# Machine-learning estimates for possibly hypothetical materials

[ML-HSE06 hybrid DFT] Cu2GaAlO4 (space group P-3m1), Si on Ga's site (remark: further charges may be stable): transition level above valence band (+1/0) = 2.81 eV
[ML-r2SCAN with HSE06 band edges] tetragonal Au2SrO4 (space group I4_1/a), H at an interstitial site (remark: further charges may be stable): transition level above valence band (+1/0) = 2.30 eV
[ML-r2SCAN+rVV10 with HSE06 band edges] monoclinic TiPdO4 (space group C2/m), vacancy on the Ti sublattice (remark: further charges may be stable): transition level above valence band (+1/0) = 0.81 eV
[ML-DD-RSH-CAM] NASICON-type SrZr4P6O24, Li substituting for Sr (remark: further charges may be stable): transition level above valence band (+1/0) = 1.57 eV
[ML-r2SCAN with HSE06 band edges] YTaO4 (space group P2/c), W on Ta's site (remark: further charges may be stable): transition level above valence band (+1/0) = 3.87 eV
[ML-r2SCAN with HSE06 band edges] orthorhombic BiSrO2Br (space group Cmcm), Se substituting for Br (remark: further charges may be stable): transition level above valence band (+1/0) = 0.59 eV
[ML-r2SCAN with HSE06 band edges] triclinic Ta2Bi4O11 (space group P-1), W substituting for Ta (remark: further charges may be stable): transition level above valence band (+1/0) = 3.02 eV
[ML-DD-RSH-CAM] tetragonal VAmO4 (space group I4_1/a), H at an interstitial site (remark: further charges may be stable): transition level above valence band (+1/0) = 1.69 eV
[ML-r2SCAN with HSE06 band edges] La3YO6 (space group R-3), Mg on La's site (remark: further charges may be stable): transition level above valence band (+1/0) = 1.06 eV
[ML-DD-RSH-CAM] trigonal BaSb2O6 (space group P-31m), O self-interstitial (remark: further charges may be stable): transition level above valence band (+1/0) = 3.22 eV
[ML-r2SCAN with HSE06 band edges] rhombohedral SnCdF6 (space group R-3), Ta substituting for Sn (remark: further charges may be stable): transition level above valence band (+1/0) = 5.69 eV
[ML-r2SCAN with HSE06 band edges] orthorhombic Cu8SiS6 (space group Pmn2_1), vanadium substituting for Si (remark: further charges may be stable): transition level above valence band (+1/0) = 0.43 eV